These calculated values have been blurred a little, so none is exact

We ran approximate hybrid DFT (HSE06) on titanium incorporated on the hafnium sublattice adjacent to an oxygen vacancy defect (Ti_Hf–Vac_O) in baddeleyite-type hafnium oxide and found that its (1+/0) level relative to the valence band maximum is 4.28 eV.